Surrogate-model predictions

- monoclinic HfO2, C substituting for Hf directly beside the Sn-on-Hf substitution: estimated HSE06 (remark: shallow levels aren't counted) E_C − ε(+1/0) 4.85 eV
- 3C-SiC (F-43m), complex of Cl substituting for C and a Cu interstitial: ML-HSE06 (remark: shallow levels aren't counted) transition level above valence band (+4/+2) 0.51 eV
- θ-Al2O3 (C2/m), nearest-neighbour pair of a single N atom replacing O and one Be atom in an interstitial position: ML-HSE06 binding energy of the +3 complex -1.03 eV
- YOF (R-3m), vacancy-mediated La diffusion, rhombohedral, on Y's site, paired with a vacancy of Y, charge -3: ML-estimated r2SCAN kinetic barrier to long-range diffusion 3.11 eV
- BAs (F-43m), Pd migration by the interstitial mechanism, zinc-blende, charge +2: estimated r2SCAN migration barrier 1.62 eV
- LiTaO3, +4 state of the Pt interstitial, rhombohedral: estimated r2SCAN rate-limiting migration barrier 2.93 eV
- InGaZnO4 (P2/m), H interstitial beside Si in place of one O atom, an ordered alloy: ML-predicted HSE06 (remark: shallow levels aren't counted) (+3/+1) level measured from the valence band maximum 1.54 eV
- monoclinic Ga2O3, first-neighbour pair formed by Ge at a site normally held by Ga and the O-on-Ga substitution: estimated HSE06 complex binding energy, Ge_Ga(+1) + O_Ga(-1) → Ge_Ga–O_Ga(0) 0.74 eV
- monoclinic ZrO2, N atom at an interstitial site beside a F interstitial: ML-HSE06 binding energy (positive if they attract) (F_i(-1) + N_i(-1) → F_i–N_i(-2)) 0.21 eV
- wurtzite BeO, first-neighbour pair formed by the I-on-O substitution and N at an interstitial site: ML-HSE06 (remark: shallow levels aren't counted) transition level above valence band (+1/0) 3.02 eV
- bulk hexagonal BN, substitutional W on the B sublattice beside a Si atom occupying a B site: ML-predicted HSE06 (remark: shallow levels aren't counted) transition level for +3/+2 relative to the VBM 0.71 eV
- α-quartz SiO2, Ba_Si-Be_Si pair: estimated HSE06 (remark: shallow levels aren't counted) -2/-3 thermodynamic level below the CBM 2.76 eV
- bixbyite In2O3 (Ia-3), Fe interstitial with Mg occupying one In site as its nearest neighbour: ML-predicted HSE06 (remark: shallow levels aren't counted) ε(+2/+1) above the valence band maximum 1.37 eV
- hafnon, HfSiO4, first-neighbour pair formed by substitutional B on the Hf site and the W_Hf substitutional defect: ML-estimated HSE06 (remark: shallow levels aren't counted) ε(-4/-5) − E_V 6.99 eV
- Hf0.5Zr0.5O2 in hafnia's polar orthorhombic form, with Hf and Zr in alternate (001) planes, substitutional Ga on the O site next to the Na_i defect: estimated HSE06 binding energy (positive if they attract) (Ga_O(0) + Na_i(+1) → Ga_O–Na_i(+1)) 0.32 eV
- zinc-blende GaAs (F-43m), Si_Ga-Li_i pair: ML-predicted HSE06 binding energy of the neutral pair -0.13 eV
- β-Si3N4, Zr on the Si sublattice directly beside substitutional Sc on the Si site: ML-predicted HSE06 (remark: shallow levels aren't counted) transition level for -1/-2 relative to the VBM 4.88 eV
- 2H-WSe2, nearest-neighbour configuration of Be occupying one W site and a single Si atom replacing Se: surrogate HSE06 binding energy of the 0 complex 1.54 eV
- CuAu-I ordered InGaAs2 (P-4m2), Ta at a site normally held by In directly beside one C atom in an interstitial position, an ordered alloy: ML-HSE06 (remark: shallow levels aren't counted) transition level above valence band (+2/+1) 0.28 eV
- bixbyite Y2O3, iron interstitial beside gallium substituting for yttrium: ML-predicted HSE06 binding energy (positive if they attract) (Ga_Y(0) + Fe_i(+2) → Ga_Y–Fe_i(+2)) 0.9 eV
- GaN, I on the N site paired with a N vacancy [+3], wurtzite: ML-estimated r2SCAN diffusion barrier 3.99 eV
- 2H-WS2, Be_W-Mo_W complex: ML-predicted HSE06 binding energy for E_F pinned at mid-gap -0.11 eV
- 2H-MoS2 (P63/mmc), substitutional Ag on the Mo site paired with a vacancy left by a missing S atom at nearest-neighbour distance: surrogate HSE06 binding energy, neutral complex from neutral partners 1.55 eV
- SnO2, vacancy-assisted Mn on Sn sites (with V_Sn) in the -1 charge state, rutile: ML-HSE06 long-range migration barrier 3.29 eV
- Si2N2O (Cmc21), C migration by the interstitial mechanism, orthorhombic, charge +2: ML-predicted HSE06 migration energy 1.39 eV
- bixbyite Sc2O3, Ge interstitial [+4]: surrogate HSE06 migration barrier 2.15 eV
- Si-I, S_Si-Ni_i complex: estimated HSE06 (remark: shallow levels aren't counted) transition level below conduction band (+2/+1) 0.75 eV
- α-Ge, Se on Ge's site next to Si on Ge's site: surrogate HSE06 binding energy (attraction positive) for Se_Ge(+2) + Si_Ge(0) + e⁻ → Se_Ge–Si_Ge(+1) 0 eV
- hexagonal La2O3, Na substituting for La adjacent to one P atom in place of a host O atom: estimated HSE06 (remark: shallow levels aren't counted) E(+5/+3) − E_VBM 1.75 eV
- tetragonal SrTiO3 (I4/mcm), C substituting for O next to Cd substituting for Sr: ML-estimated HSE06 E_B (neutral) 0.59 eV
- ZnO (P63mc), lanthanum migration by the vacancy mechanism, wurtzite, on Zn's site, paired with a vacancy of Zn, charge -1: estimated HSE06 migration enthalpy 1.62 eV
- zinc-blende ZnTe, mobile interstitial Si with charge +2: estimated r2SCAN energy barrier for diffusion (excluding formation) 0.68 eV